Estimates for ideal, clean interfaces

Q: What does ML-estimated r2SCAN+rVV10 give for Sc(0001) on HfSi2(101) (C49 structure) (remark: this method has passed no lab check, and failed one on pairs that react)?
A: The work of separation (WoS) is 3.2 J m⁻².

Task: estimate the ML-estimated r2SCAN+rVV10 result for Mo2GaC(0001) on VH2(111).
Answer: work of interfacial separation 5 J m⁻²

Q: What does ML-estimated r2SCAN+rVV10 give for P21212 Pd7Se4(110) on P63/mmc PtSn(10-10)?
A: The work of interfacial separation is 2 J m⁻².

Q: What does ML-estimated r2SCAN+rVV10 give for P4/nmm Ta2Se(001) on Fm-3m Ca(111)?
A: The work of interfacial separation is 1.4 J m⁻².

Task: estimate the ML-estimated r2SCAN+rVV10 result for FeAl3Si2(110) on Tl(0001).
Answer: work of interfacial separation 1.1 J m⁻²

Q: What does ML-estimated r2SCAN+rVV10 give for Cr3Si(110) on VB(010)?
A: The work of interfacial separation is 5.6 J m⁻².

Task: estimate the ML-estimated r2SCAN+rVV10 result for Re(0001) on NdHg(100).
Answer: work of interfacial separation 3.2 J m⁻²

Task: estimate the ML-estimated r2SCAN+rVV10 result for Cu2SnTe3(121) on ZrSi(001).
Answer: work of interfacial separation 1.6 J m⁻²